Learned estimates of DFT results for real and hypothetical materials (not calculations)

[ML-r2SCAN] Pd4CuEr2O12 (space group P-1): hydrostatic bulk modulus = 164 GPa
[ML-r2SCAN] AgFeGa8ZnLaSr (space group Amm2): hydrostatic bulk modulus = 68 GPa
[ML-r²SCAN+rVV10] Y4SiTe3 (space group Cmmm): hydrostatic bulk modulus = 66 GPa
[ML-r2SCAN] Sr2Mg2GeSn (space group Fm-3m): hydrostatic bulk modulus = 38 GPa